Machine-learning estimates, not calculations

{"formula": "diamond cubic Si", "sg": "Fd-3m", "case": "interstitial Na next to interstitial Si", "xc": "ML-hybrid DFT (HSE06)", "binding energy (positive if they attract) (between neutral defects) [eV]": 1.06}
{"formula": "gallium(III) nitride (GaN)", "case": "Lu incorporated on the Ga sublattice complexed with an interstitial Li atom", "xc": "ML-predicted hybrid DFT (HSE06)", "binding energy (positive if they attract) (between neutral defects) [eV]": 0.1}